Estimates for ideal, clean interfaces

Within ML-estimated r²SCAN+rVV10, the cubic K₂O(111)/cubic AlP(111)B interface is found to have a work of separation of 0.5 J m-2.

Within ML-estimated r²SCAN+rVV10, Pm-3m MgPd(110) on P-3m1 Mg3Sb2(10-11) (remark: this method failed a lab check: work of separation) is found to have a work of separation of 1.3 J m-2.

P63/mmc Er(10-10) on Cmcm NbB(010) was studied in ML-estimated r²SCAN+rVV10, where its work of separation equals 3.5 J m-2.

a Ti(0001)/RuB₂(110) stack was studied in ML-estimated r²SCAN+rVV10 (remark: this method has passed no lab check, and failed one on pairs that react), where its work of separation equals 5.2 J m-2.